Properties predicted by machine learning (not first-principles results)

[ML-r²SCAN] Si₀.₆₄Sr₀.₂₈Y₀.₀₈O₁.₂₂N₀.₃₁ glass (remark: a learned potential made the glass): formation energy E_f = -2.72 eV/atom
[ML-r2SCAN+D3] amorphous Sb19Ge55Se26 (remark: a learned potential made the glass): formation energy E_f = -0.03 eV/atom
[ML-r2SCAN+D3] amorphous Si19Ga10Sb9Te62 (remark: a learned potential made the glass): formation energy E_f = -0.06 eV/atom
[ML-r²SCAN] amorphous Si₀.₆₉Al₀.₃₁O₀.₉₄₂N₀.₆₀₂ (remark: a learned potential made the glass): formation energy E_f = -2.16 eV/atom